Values estimated by a neural network (not first-principles results):

| Compound | Symmetry | Functional | Reflectance at the dip minimum [%] |
|---|---|---|---|
| Na2CuIn3 | Cm | ML-r²SCAN | 58.6 |